Properties predicted by machine learning for real and hypothetical materials:

β-Al0.75In0.5Ga0.75O3/β-Al1.5In0.5O3 heterostructure, pseudomorphic on β-Al0.5Ga1.5O3(−201) by an ML model of a dielectric-dependent hybrid with spin–orbit coupling (remark: this method failed a lab check) → band offset VBM(first layer) − VBM(second layer) 0.36 eV
La0.5Y0.5Al0.5Sc0.5O3/BiAl0.25Sc0.75O3 heterostructure, pseudomorphic on PrScO3(001) by an ML model of a dielectric-dependent hybrid with spin–orbit coupling (remark: this method failed a lab check) → band offset VBM(first layer) − VBM(second layer) -0.97 eV